Calculated results with some random noise added

With approximate HSE06, we obtain for Na on the Cd site next to a P_Te substitution in zinc-blende CdTe [F-43m] (remark: the host may rearrange around Na_Cd–P_Te(0); a lower state of Na_Cd–P_Te(0) may be missing) a 0/-1 level below the conduction band minimum of 1.09 eV.

With approximate HSE06, we obtain for Zn on the In sublattice and N on the O sublattice on neighbouring sites in bixbyite In2O3 [Ia-3] an association energy for N_O(+4) + Zn_In(-1) → N_O–Zn_In(+3) of 2.61 eV.